At the ML-r²SCAN level, amorphous MoTiNbP (atomic ratio Mo:Ti:Nb:P = 64:20:10:6) (remark: a learned potential made the glass; the modulus is about 15% above a fully relaxed glass's) shows a modulus of elasticity of 147 GPa. According to ML-r2SCAN+rVV10 with HSE06 band edges, InGaP2(112) [zincblende (110)]/tetragonal ZrO2(001) has a valence band step from the substrate to the film of 3.58 eV. According to ML-r2SCAN+rVV10, the (21-30) surface of LaBi5 [P6/mmm] has a WF of 3.92 eV. At the ML-HSE06 with spin–orbit coupling level, the junction between Al0.6875In0.3125P and Ga0.5In0.5As on a (001) In0.5Al0.5As substrate (remark: this method failed a lab check) shows a valence band step from the second layer to the first layer of -0.56 eV. According to ML-r²SCAN, CaSrN2O7 [Immm] (remark: without LO-TO splitting) has a highest-frequency Γ mode without LO–TO splitting of 1397 1/cm. At the ML-r²SCAN level, Bi8GeF6 [C2/c] shows an E_f of -1.38 eV atom⁻¹. According to ML-r2SCAN with HSE06 band edges, Sn on Bi's site in Hf2RuPdBi2 [I-42d] (in the growth that favours it most) (remark: further charges may be stable) has an E_form (E_F at midgap) of 0.27 eV. According to an ML model of a calculation of effective masses (r2SCAN on HSE06's structure, without spin-orbit coupling), SrCaHfO4 [Pnma] has an avg. m_h* of 2.54 m_e. According to ML-r2SCAN+rVV10, the (10-1) surface of YSiBr5 [P21/m] (from the bulk band edges) has an ionization potential of 6.13 eV. At the ML-r2SCAN+rVV10 level, the antifluorite-structured Na2O(111)–Ni(001) interface (remark: this method failed a lab check) shows an interfacial cleavage energy of 0.64 J m-2. According to ML-r2SCAN+rVV10, Sn(110)/YGe(010) (remark: this method failed a lab check) has a work of separation (WoS) of 1.72 J m-2. According to ML-r2SCAN, quasi-harmonic to first order, Sc3Al3Co17Ir [P-3m1] has a r²SCAN orientation-averaged coefficient of linear thermal expansion at 300 K of 10.9 10⁻⁶/K.